Machine-learning estimates, not calculations

At the ML-predicted r2SCAN+rVV10 level, TiAl(101) on NbB(010) (CrB structure) (remark: this method has passed no lab check, and failed one on pairs that react) shows a work of separation of 4 J/m².

According to ML-predicted r2SCAN+rVV10, Pm-3n W(111) on Fm-3m Rh(111) has a work of separation of 5.8 J/m².

At the ML-predicted r2SCAN+rVV10 level, Fm-3m Ir(110) on P21/c LaTaO4(001) (remark: this method failed a lab check: work of separation) shows a work of separation of 1.7 J/m².

At the ML-predicted r2SCAN+rVV10 level, hexagonal Re (0001) on a cubic BaS (100) substrate (remark: this method failed a lab check: work of separation) shows a work of separation of 1.3 J/m².

According to ML-predicted r2SCAN+rVV10, Pm-3m YbIn(110) on F-43m BAs(110) (remark: this method failed a lab check: work of separation) has a work of separation of 1.8 J/m².

According to ML-predicted r2SCAN+rVV10, Cmcm TaB(001) on P63/mmc V2AlC(10-10) has a work of separation of 2.9 J/m².

At the ML-predicted r2SCAN+rVV10 level, Pm-3m Ba3SnO(110) on P-3m1 Ti2O(0001) shows a work of separation of 1.3 J/m².

At the ML-predicted r2SCAN+rVV10 level, Sr (111) on top of MgTiO3 (10−14) (remark: this method failed a lab check: a work of adhesion's change between two substrates) shows a work of separation of 1.1 J/m².

According to ML-predicted r2SCAN+rVV10, Pm-3m RuAl(111) on Fm-3m Pd(100) has a work of separation of 4.4 J/m².

According to ML-predicted r2SCAN+rVV10, trigonal Ni2In3 (10-10) on a hexagonal NbB2 (11-20) substrate has a work of separation of 2.9 J/m².

According to ML-predicted r2SCAN+rVV10, hexagonal Ru (0001) on a hexagonal Ti2GaC (0001) substrate has a work of separation of 5.6 J/m².

According to ML-predicted r2SCAN+rVV10, F-43m TiNiSn(110) on F-43m GaSb(100) has a work of separation of 1.9 J/m².

At the ML-predicted r2SCAN+rVV10 level, cubic Co2MnGa (110) on a cubic Pd3Sn (111) substrate shows a work of separation of 3.4 J/m².

According to ML-predicted r2SCAN+rVV10, P63/mmc Nb2GaC(0001) on Pnma NiSi(111) has a work of separation of 4.6 J/m².

At the ML-predicted r2SCAN+rVV10 level, B2 VTc (100) on a tetragonal PbF4 (001) substrate (remark: this method failed a lab check: work of separation) shows a work of separation of 7 J/m².

At the ML-predicted r2SCAN+rVV10 level, Im-3m Cs(111) on F-43m ZnTe(111)A (remark: this method failed a lab check: work of separation) shows a work of separation of 1.2 J/m².

According to ML-predicted r2SCAN+rVV10, RuAl(110) on K-ended KMgF3(001) (cubic perovskite structure) (remark: this method failed a lab check: a work of adhesion's change between two substrates) has a work of separation of 0.2 J/m².

According to ML-predicted r2SCAN+rVV10, tetragonal TaO2 (100) on an AlB2-type YSi2 (10-11) substrate has a work of separation of 0.9 J/m².

At the ML-predicted r2SCAN+rVV10 level, fcc Cu (100) on a 1T-PdTe2 (0001) substrate shows a work of separation of 1.8 J/m².

According to ML-predicted r2SCAN+rVV10, cubic LaMg (110) on a tetragonal Fe2B (001) substrate has a work of separation of 2.8 J/m².

According to ML-predicted r2SCAN+rVV10, Ni(001) on Mo2C(101) (ζ-Fe2N structure) (remark: this method has passed no lab check, and failed one on pairs that react) has a work of separation of 4.3 J/m².

According to ML-predicted r2SCAN+rVV10, cubic Ge (100) on a hexagonal PrBr3 (10-11) substrate has a work of separation of 0.4 J/m².

According to ML-predicted r2SCAN+rVV10, cubic DyH2 (111) on a zinc-blende AlSb (100) substrate (remark: this method failed a lab check: work of separation) has a work of separation of 1.3 J/m².

At the ML-predicted r2SCAN+rVV10 level, rhombohedral Ti5Al2C3 (0001) on a γ′-Cu3Al (001) substrate shows a work of separation of 4 J/m².